Machine-learning estimates for known or invented materials:

We ran ML-r2SCAN on MnMoPt2 (P4/mmm, No. 123) and found that its permittivity at 633 nm (ε1) is 4.1.

When Au2C2HfV3 (P3m1, No. 156) is calculated with ML-r2SCAN, the permittivity at 633 nm (ε1) is -3.0.

When AuCuNi (Pm, No. 6) is calculated with ML-r2SCAN, the permittivity at 633 nm (ε1) is -10.0.

We ran ML-r2SCAN on CoRu6Cu (Fm-3m) and found that its permittivity at 633 nm (ε1) is -26.9.

When FePdPt (P4/nmm, No. 129) is calculated with ML-r2SCAN, the permittivity at 633 nm (ε1) is -11.5.

We ran ML-r2SCAN on Al3Fe2In15Li6Rh9 (Pmm2, No. 25) and found that its permittivity at 633 nm (ε1) is -1.9.

When Pt8Ge (I4/mmm) is calculated with ML-r2SCAN, the permittivity at 633 nm (ε1) is -12.8.

When Al4AuGe3Mg2 (P-4m2, No. 115) is calculated with ML-r2SCAN, the permittivity at 633 nm (ε1) is 2.9.

When As3InPt2Si9 (P4_2/mnm, No. 136) is calculated with ML-r2SCAN, the permittivity at 633 nm (ε1) is 13.0.

When Ge7Ni4Sc5Ti (P4/n, No. 85) is calculated with ML-r2SCAN, the permittivity at 633 nm (ε1) is 4.6.

We ran ML-r2SCAN on Fe2Mn3 (R-3m, No. 166) and found that its permittivity at 633 nm (ε1) is -3.4.

We ran ML-r2SCAN on Cu4La2Rh3Sc (P-4m2, No. 115) and found that its permittivity at 633 nm (ε1) is 1.5.

When CoSnZn (Pnma, No. 62) is calculated with ML-r2SCAN, the permittivity at 633 nm (ε1) is 5.4.

We ran ML-r2SCAN on Ba2InMg (P-1) and found that its permittivity at 633 nm (ε1) is -2.8.

When Au2Dy2In (P4/mbm, No. 127) is calculated with ML-r2SCAN, the permittivity at 633 nm (ε1) is -5.1.

We ran ML-r2SCAN on La6GeBi2 (Immm) and found that its permittivity at 633 nm (ε1) is 0.8.

When Au4CuNi (C2/m, No. 12) is calculated with ML-r2SCAN, the permittivity at 633 nm (ε1) is -10.7.

When Ge3La12Mn2P3Pd8S7 (P1, No. 1) is calculated with ML-r2SCAN, the permittivity at 633 nm (ε1) is 6.3.

We ran ML-r2SCAN on Pd7Sb2SiTe2 (I4/mmm, No. 139) and found that its permittivity at 633 nm (ε1) is -13.8.

We ran ML-r2SCAN on LaSc3Zn4 (P4/mmm, No. 123) and found that its permittivity at 633 nm (ε1) is 0.1.

We ran ML-r2SCAN on AlCa3Dy2Ni16W2 (P6_3/mmc, No. 194) and found that its permittivity at 633 nm (ε1) is -5.8.

When EuLa5Se6 (C2/m, No. 12) is calculated with ML-r2SCAN+rVV10, the permittivity at 633 nm (ε1) is -0.5.

We ran ML-r2SCAN on B4CoCr (P6/mmm, No. 191) and found that its permittivity at 633 nm (ε1) is 3.0.

We ran ML-r2SCAN on Ca2In15Mg4Pd9Sr2 (C2/m, No. 12) and found that its permittivity at 633 nm (ε1) is -12.1.